Machine-learning estimates, not calculations

According to surrogate r2SCAN+rVV10, tetragonal Mo5Ge3(110)/monoclinic ZnWO4(010) (remark: this method failed a lab check: work of separation) has an ideal work of separation (W_sep) of 1.2 J/m2.
According to surrogate r2SCAN+rVV10, the interface between Ce(111) and Al2O3(01−12) (corundum structure) (remark: this method failed a lab check: a work of adhesion's change between two substrates) has a separation work of 1.6 J/m2.